Surrogate-model predictions

[surrogate HSE06] SiC in P63mc, Mo migration by the interstitial mechanism, 4H, charge +3: activation energy for migration = 2.91 eV